{"compound": "junction between Al₀.₇₅Ga₀.₂₅As₀.₁₈₇₅P₀.₆₂₅Sb₀.₁₈₇₅ and In₀.₄₃₇₅Al₀.₁₂₅Ga₀.₄₃₇₅P on Si₀.₂₅Ge₀.₇₅(001)", "method": "ML-HSE06+SOC", "remark": "this method failed a lab check", "CBO (In₀.₄₃₇₅Al₀.₁₂₅Ga₀.₄₃₇₅P − Al₀.₇₅Ga₀.₂₅As₀.₁₈₇₅P₀.₆₂₅Sb₀.₁₈₇₅) [eV]": 0.27}
{"compound": "Li3Y6Mn12N14", "space_group": "P-43m", "system": "(221) surface", "method": "ML-DFT (r2SCAN)", "specific surface energy [J/m2]": 1.48}